- Cs<sub>4</sub>CaNi<sub>3</sub>As<sub>2</sub>Pd<sub>6</sub>F<sub>30</sub> in C2/c, monoclinic: ML-r2SCAN+U shifted to the HSE06 gap Abbe number 24
- MgZnCrMoO₈ in C2: ML-r2SCAN shifted to the HSE06 gap Abbe number 14
- CsAg<sub>2</sub>BO<sub>3</sub> in Pmmn, orthorhombic: ML-r2SCAN shifted to the HSE06 gap Abbe number 20
- BiCa<sub>2</sub>AgO<sub>2</sub>Se<sub>2</sub> in P-4m2, tetragonal: ML-r2SCAN shifted to the HSE06 gap Abbe number 7
- Sn<sub>2</sub>Te<sub>2</sub>O<sub>7</sub> in Cm, monoclinic: ML-r2SCAN shifted to the HSE06 gap Abbe number 17
- B<sub>20</sub>H<sub>28</sub>Co<sub>3</sub>N<sub>4</sub>O<sub>16</sub> in P-1, triclinic: ML-r2SCAN+rVV10 shifted to the HSE06 gap Abbe number 56
- RbSrPO<sub>4</sub> in P4<sub>1</sub>, tetragonal: ML-r2SCAN shifted to the HSE06 gap Abbe number 73
- Po<sub>5</sub>Bi<sub>3</sub>S<sub>7</sub>O<sub>7</sub>F in P2<sub>1</sub>, monoclinic: ML-r2SCAN shifted to the HSE06 gap with spin–orbit coupling Abbe number 6.1
- SnTiO<sub>3</sub> in Amm2, orthorhombic: ML-r2SCAN shifted to the HSE06 gap Abbe number 16
- Rb<sub>3</sub>CrCl<sub>6</sub> in P2<sub>1</sub>/c, monoclinic: ML-r2SCAN+U+rVV10 shifted to the HSE06 gap Abbe number 31
- BaReO4Cl in Pmn21: ML-r2SCAN shifted to the HSE06 gap with spin–orbit coupling Abbe number 29
- Cd<sub>2</sub>AsI in I-42d, tetragonal: ML-r2SCAN shifted to the HSE06 gap Abbe number 7
- CaMg<sub>4</sub>Zn<sub>2</sub>CrF<sub>17</sub> in C2/c, monoclinic: ML-r2SCAN+U shifted to the HSE06 gap Abbe number 94
- Ra<sub>2</sub>ThTiO<sub>6</sub> in R-3, rhombohedral: ML-r2SCAN shifted to the HSE06 gap with spin–orbit coupling Abbe number 28
- Ca2Fe4GeO12 in P1: ML-r2SCAN shifted to the HSE06 gap Abbe number 7
- Rb<sub>4</sub>As<sub>2</sub>Si<sub>8</sub>O<sub>23</sub> in P-1, triclinic: ML-r2SCAN shifted to the HSE06 gap Abbe number 75
- P<sub>4</sub>H<sub>8</sub>N<sub>2</sub>O<sub>3</sub> in P2<sub>1</sub>, monoclinic: ML-r2SCAN+rVV10 shifted to the HSE06 gap Abbe number 56
- Sc<sub>3</sub>O<sub>3</sub>(TaO<sub>4</sub>) in R-3m, rhombohedral: ML-r2SCAN+U shifted to the HSE06 gap Abbe number 35
- CsPbCrCl<sub>6</sub> in P312, trigonal: ML-r2SCAN+rVV10 shifted to the HSE06 gap Abbe number 23
- Ag<sub>2</sub>Te<sub>3</sub>SeO<sub>9</sub> in P-1, triclinic: ML-r2SCAN shifted to the HSE06 gap Abbe number 20
- KFrB<sub>12</sub>H<sub>12</sub> in P1, triclinic: ML-r2SCAN shifted to the HSE06 gap Abbe number 43
- LiSrWF<sub>8</sub> in P-3, trigonal: ML-r2SCAN+U shifted to the HSE06 gap Abbe number 51
- RbH<sub>2</sub>BrF<sub>8</sub> in C2/m, monoclinic: ML-r2SCAN shifted to the HSE06 gap Abbe number 29
- SrMg<sub>2</sub>Ti<sub>2</sub>O<sub>7</sub> in Imm2, orthorhombic: ML-r2SCAN shifted to the HSE06 gap Abbe number 26